Estimates, from a fitted model

Each compound, then its ML-estimated Poisson's ratio
NaVZn6B3N9: 0.31
Eu8C4I9Ge7: 0.27
SnMo3C2: 0.29
LaLu2NbO7: 0.26
Co0.15Ru0.85: 0.25
InHo2TaO7: 0.28
Ti3AlON: 0.23
CaMn1.9Zn0.1O3: 0.29
Hf3Pt2N: 0.31
Tb4SiP2O13: 0.31
Ti5Ni3: 0.34
Ag3AlF6 (silver hexafluoroaluminate): 0.37
Sr3AlCd6P7: 0.26
KLi2BN2: 0.29
Co3PtB2: 0.33
EuMn2Pb5: 0.30
Sc3Sb2Se: 0.24
Nd0.92La0.08H6C3O9: 0.32
Sr2P6S17: 0.28
Mn0.703Fe0.2223Ni0.0247Cu0.05: 0.24
B6H13Ta3N4: 0.27
Sc0.58Zr0.42: 0.30
NdMn4Ga8: 0.23
CeSm2Cd4: 0.30